| formula | space group | theory | elastic tensor component C<sub>44</sub> [GPa] |
|---|---|---|---|
| BaCrF5 | P212121 | ML-r²SCAN+U | 28.7 |
| intermetallic V<sub>4</sub>PaNb<sub>3</sub> | Pmmm | ML-r2SCAN | 27.6 |
| V<sub>6</sub>Si<sub>2</sub>O<sub>13</sub> | P-1 | ML-r2SCAN | 87.9 |
| intermetallic Ca<sub>2</sub>RhPdZn | Imm2 | ML-r2SCAN | 25.5 |
| Sr<sub>2</sub>YSbO<sub>6</sub> | Fm-3m | ML-r2SCAN | 61.3 |
| AgAlVO6 | P312 | ML-r²SCAN+U and HSE06 | 55.6 |
| Ce6Bi3SbSe2 | C2/m | ML-r²SCAN+rVV10 | 52.2 |
| intermetallic Ca<sub>3</sub>Rh<sub>2</sub>Bi<sub>4</sub> | C2/m | ML-r²SCAN+rVV10 | 19.0 |
| strontium vanadium arsenide Sr<sub>2</sub>VAs<sub>3</sub> | Cmcm | ML-r²SCAN+rVV10 | 25.1 |
| GaGeAsP | Cc | ML-r2SCAN | 49.2 |
| MgTiTa2N4 | P4/mmm | ML-r2SCAN | 161.6 |
| yttrium vanadium sulfide YV<sub>3</sub>S<sub>6</sub> | C2 | ML-r2SCAN | 40.9 |